orthorhombic Ac4Mg2Si5O18 (space group Cccm), point defect Ac_{Si}, in the growth environment that most promotes this defect by ML-r2SCAN with HSE06 band edges (remark: further charges may be stable) -> formation energy (E_F = E_g/2) 3.1 eV
amorphous Si50Al50 oxynitride with 50% N by ML-r2SCAN with HSE06's shift (remark: a learned potential made the glass; this method failed a lab check) -> predicted optical band gap (Tauc) 5.0 eV
orthorhombic Bi3Ni8La4Te11P2 (space group Pnma) by ML-r2SCAN+rVV10 -> plasma frequency 1.6 eV
tetragonal Pt3RhZn2Si4 (space group P-4m2) by ML-r²SCAN -> predicted band gap 0.0 eV
Mg (space group Fm-3m), dilute Si solute by ML-r²SCAN -> solution energy referenced to the solute's elemental chemical potential 0.1 eV
TiB/CdSe(0001) stack by ML-r²SCAN -> interfacial energy per unit area (γ_int) 0.5 J/m^2
Cu2CdSiS4 (space group I-42m) by ML-r2SCANh -> static dielectric constant 9
Cu3Ag–a-ZrO2 interface, with 7 interfacial O atoms per nm² by ML-r²SCAN (remark: a learned potential made the glass) -> unrelaxed work of adhesion 2.9 J/m^2
Zr (space group P63/mmc), dilute Al solute by ML-r²SCAN -> solution energy referenced to the solute's elemental chemical potential -0.8 eV
Zn8Ga2GeC (space group F-43m), (210) surface by ML-RPBE -> RPBE adsorption energy of O -0.1 eV
amorphous Al56Ba37Si7 oxynitride with 40% N by ML-r2SCAN+rVV10 (remark: a learned potential made the glass) -> density 4.3 g/cm³
orthorhombic TaTi2N3 (space group Immm), (001) face by ML-r²SCAN -> γ_surf 1.5 J/m^2
trigonal Ho2NaTe3 (space group P3m1), (01-11) face by ML-r2SCAN+rVV10 -> vacuum work function 3.2 eV
orthorhombic Al3Sc4Ge (space group Pmm2) by ML-r²SCAN -> E_f -0.5 eV per atom
AlBa–a-SiO2 interface by ML-r²SCAN (remark: a learned potential made the glass; this method failed a lab check) -> EWF 2.8 eV
hexagonal Sc2O2Se (space group P6_3/mmc) by ML-r²SCAN -> hole effective mass m_p* 0.7 m_0
Rb3ScF6 (space group P21/c), F vacancy by ML-r2SCAN with HSE06 band edges (remark: further charges may be stable) -> trap level E_t − E_v (0/−1) 8.4 eV
tetragonal SrAl7Fe5Ge2Pd (space group I4mm) by ML-r²SCAN -> E_f -0.3 eV per atom
rhombohedral MgCuYO3 (space group R3m) by ML-HSE06 -> electronic part of the relative permittivity (ε_el) 3.8
a-Si–Ta–O–N (26.7 at.% Si, 8.9 at.% Ta, 41.9 at.% O and 22.5 at.% N) by an ML model of a learned potential -> density 4.0 g/cm³
polar orthorhombic hafnia-type HfO2(110) with a Tl(0001) overlayer by ML-r2SCAN+rVV10 with HSE06 band edges -> electron barrier height 2.5 eV
cubic V63HfN64 (space group Fm-3m) by ML-r²SCAN -> bulk modulus B 311 GPa
tetragonal Cu2YF8 (space group I422) by ML-HSE06 -> predicted band gap 0.0 eV
NbSi2/N-terminated diamond(111) stack by ML-r²SCAN -> interfacial energy per unit area (γ_int) 5.1 J/m^2